Estimates, from a fitted model

compound | ML-estimated high-frequency dielectric constant
K2AgN, 4.8
Sc2CuO4, 5.1
SnC, 9
SrLaTlS4, 6.0
Sn0.159Ge1.431Bi1.94Te5 [P-3m1], 33
SnCl4, 2.9
NdNiSb [F-43m], 16
V2CdCl2O13, 3.5
CaV0.9W0.1O3, 6.6
Ge3Bi4Te9, 36
Fe2P4O13, 3.0
Ca3(IO4)2(ONa)5·2H2O, 2.7
La2ZnO4, 4.3
SCl6, 3.5
LiGa0.5B0.5O2, 2.7
H2O0.95Rh0.05, 2.3